Machine-learning estimates (not calculations):

sodium silver arsenide (NaAgAs) [Imm2] by ML-r2SCAN meta-GGA => electron-phonon resistivity at 300 K 45.3 micro-ohm cm
Ni3Ga2Sn [P6/mmm] by ML-r2SCAN meta-GGA => electron-phonon resistivity at 300 K 9.0 micro-ohm cm
erbium barium germanide (Er₂BaGe₂) [P4/mbm] by ML-r2SCAN meta-GGA => electron-phonon resistivity at 300 K 79 micro-ohm cm
AcNiGe [I41md] by ML-r2SCAN meta-GGA => electron-phonon resistivity at 300 K 96 micro-ohm cm
PtIn₂ intermetallic [I4₁/amd] by ML-r2SCAN meta-GGA => electron-phonon resistivity at 300 K 11.5 micro-ohm cm
praseodymium oxide (Pr₂O) [P4/mmm] by ML-r2SCAN meta-GGA => electron-phonon resistivity at 300 K 45.9 micro-ohm cm
titanium molybdenum telluride (Ti₄MoTe₄) [I4/m] by ML-PBEsol with spin–orbit coupling => electron-phonon resistivity at 300 K 107 micro-ohm cm
SrCa₆Rh intermetallic [C2/c] by ML-DFT (PBEsol) => electron-phonon resistivity at 300 K 25.4 micro-ohm cm
potassium tantalum oxide (K₂Ta₁₅O₃₂) [R-3] by ML-r2SCAN meta-GGA => electron-phonon resistivity at 300 K 213 micro-ohm cm
YZr₂Bi intermetallic [Cmcm] by ML-r2SCAN meta-GGA => electron-phonon resistivity at 300 K 74 micro-ohm cm
scandium tantalum carbide (Sc₃Ta₂C₅) [R-3m] by ML-r2SCAN meta-GGA => electron-phonon resistivity at 300 K 19.9 micro-ohm cm
Ag₄Au₂S₆N₆F₅ [Amm2] by ML-r2SCAN meta-GGA => electron-phonon resistivity at 300 K 84 micro-ohm cm